Surrogate-model predictions for real and hypothetical materials:

| Formula | Symmetry | Case | Functional | Remark | Formation energy (E$_F$ = E$_g$/2) [eV] |
|---|---|---|---|---|---|
| Y$_2$O$_3$ | C2/m | native yttrium interstitial ($\mathrm{Y_{i}}$), defect formation energy minimized over growth conditions | ML-r2SCAN with HSE06 band edges | further charges may be stable | 0.0 |
| Sr$_2$BiV$_3$O$_{11}$ | P$\bar{1}$ | lithium-for-strontium substitution ($\mathrm{Li_{Sr}}$), defect formation energy minimized over growth conditions | ML-r2SCAN with HSE06 band edges | further charges may be stable | 0.8 |